Properties predicted by machine learning for real and hypothetical materials (not first-principles results):

ML-r2SCAN run on SrMgF4 [Pnma] finished: electronic contribution to the dielectric constant = 2.11
ML-r2SCAN+rVV10 run on amorphous P49Fe35Ba16 oxide (remark: a learned potential made the glass) finished: Young's modulus E = 51.2 GPa
ML-r2SCAN run on Pd5Cl2 [P6_3/mmc] finished: shear modulus G = 18.8 GPa
ML-r2SCAN run on ErNbAl2Ni2Bi [F-43m] finished: bulk modulus = 115 GPa
ML-HSE06 run on MgMnZrS4 [Imma], Vac_S (remark: further charges may be stable) finished: (0/1-) level relative to the valence band maximum = 1.67 eV
ML-r2SCAN with HSE06's shift run on melt-quenched amorphous Ta0.76Nb0.15Hf0.09Ox (remark: a learned potential made the glass; this method failed a lab check) finished: predicted Tauc gap = 4.49 eV
ML-r2SCAN+rVV10 with HSE06 band edges run on CdIn4As4S [R3m], Se on As's site (remark: further charges may be stable) finished: (1+/0) level relative to the valence band maximum = 0.48 eV
ML-r2SCAN+rVV10 run on Sn(100) on RhSi(001) (FeSi structure) (remark: this method failed a lab check) finished: separation work = 1.62 J m-2
ML-r2SCAN run on Sn3Al2B2 [P-3m1] finished: intrinsic resistivity at 300 K = 14.3 μΩ cm
an ML model of a dielectric-dependent hybrid + spin-orbit coupling run on Pb0.5Ca0.5HfO3/AgTaO3 heterojunction on a (001) KTa0.5Sb0.5O3 substrate (remark: this method failed a lab check) finished: VBO (Ca0.5Pb0.5HfO3 relative to AgTaO3) = 0.52 eV
ML-HSE06 run on Li5NbO4 [P21/m] finished: electronic contribution to the dielectric constant = 4.40
ML-HSE06 run on PbY2Te4 [Pnma] finished: predicted Eg = 1.70 eV
ML-RPBE run on Ca3ScIn2Pd14(100) surface [Cm] finished: energy of adsorption of CO (GGA-RPBE) = -1.40 eV
ML-r2SCAN run on Ir [Fm-3m], dilute Al solute finished: solution energy relative to the elemental solute = -1.69 eV
ML-r2SCAN+rVV10 with HSE06 band edges run on In (101) coating on SnO (001) finished: electron injection barrier = -0.36 eV
ML-r2SCAN run on a-Al2O3 with a Fe3Ti overlayer, with 2 O/nm² at the interface (remark: a learned potential made the glass) finished: rigid work of separation = 2.81 J m-2
ML-r2SCAN+rVV10 run on Cs2CdGeTe4 [R3c] finished: enthalpy of formation = -0.72 eV/atom
ML-r2SCAN run on Ca(BrO3)2·H2O(010) surface [P2_1/c] finished: surface energy = 0.28 J m-2
ML-HSE06 + spin-orbit coupling run on MgTe0.625S0.375/InAs heterojunction on a (110) InAs substrate (remark: this method failed a lab check) finished: VBO (MgS0.375Te0.625 relative to InAs) = -0.91 eV
ML-r2SCAN+rVV10 run on Ag2ZnGeTe4 [I23] finished: shear modulus G = 15.5 GPa
ML-r2SCAN+rVV10 run on K6Ga17Ge4As13 [F-43m] finished: enthalpy of formation = -0.39 eV/atom
ML-r2SCAN run on Pt2Sr(610) surface [Pmma] finished: surface energy = 1.16 J m-2
ML-r2SCAN run on Cs2RbMo2BrO7(10-1) surface [P2_1/c], from the bulk band edges finished: ionization potential (IP) = 6.31 eV
ML-HSE06 + spin-orbit coupling run on Ge0.4375Si0.5625/In0.25Al0.125Ga0.625As heterojunction on a (001) Si substrate (remark: this method failed a lab check) finished: CBO (In0.25Al0.125Ga0.625As relative to Si0.5625Ge0.4375) = 0.10 eV
ML-r2SCAN run on AcGa2Cu2Si7Rh [P4mm] finished: enthalpy of formation = -0.27 eV/atom
ML-HSE06 run on Cu2ZnSiTeSe3 [Cm] finished: predicted Eg = 1.37 eV
ML-r2SCAN run on CdMnGa4S8 [P-4] finished: electronic dielectric permittivity εel (r2SCAN meta-GGA) = 5.40
ML-r2SCAN run on Pt2Ge3 [P-3m1] (remark: without LO-TO splitting) finished: highest optical phonon frequency at Γ = 205 cm-1
ML-RPBE run on La8Al12Fe15Ir3Rh2 [R3], (10-11) surface finished: ΔE_H (RPBE) = -0.62 eV
ML-r2SCAN run on RaPt2O6 [P-31m] finished: shear modulus G = 32.4 GPa
ML-r2SCAN+D3 run on melt-quenched amorphous Se0.74Ge0.13Sb0.11As0.02 (remark: a learned potential made the glass) finished: formation energy per atom = -0.10 eV/atom
ML-r2SCAN run on Ba3SrIr8O20 [Fddd] finished: enthalpy of formation = -1.47 eV/atom